Compound	Space group	Method	Predicted band-gap energy [eV]
Cu$_{5}$Te$_{4}$	Amm2	ML-HSE06	0.00
Y$_{6}$Te$_{5}$S	C2/m	ML-HSE06	0.00
V$_{3}$MoS$_{8}$	Cm	ML-HSE06	0.28
Cs$_{2}$Ag$_{2}$SnS$_{7}$	Pmmm	ML-HSE06	2.21
KInSe$_{2}$	I4/mcm	ML-G0W0 with spin-orbit coupling	3.12
Ga$_{2}$Al$_{2}$Sn	I4/mmm	ML-HSE06	0.00
Sr3Ga3Si	C2/m	ML-HSE06	0.00
SrFe2Se3	Pm	ML-HSE06	2.00
BaMg$_{2}$Be$_{12}$Zn$_{3}$S$_{18}$	P2$_{1}$	ML-HSE06	4.31
NaCuTe3	P-1	ML-HSE06	0.56
Na$_{2}$PbS$_{2}$	P$\bar{3}$	ML-HSE06	2.47
LiFe10B5O23	Cm	ML-HSE06	3.06